Rough figures, taken from calculations and perturbed at random

| Compound | Case | Functional | Energy barrier for migration within the (0 0 1) plane [eV] |
|---|---|---|---|
| wurtzite ZnO | V_{Zn}-mediated In_{Zn} diffusion, q = -1 | approximate DFT (r2SCAN) | 1.68 |